compound, space group, method, Drude plasma energy ħΩ_p [eV]
HgZn3, P63/mmc, ML-DFT (r2SCAN), 8.10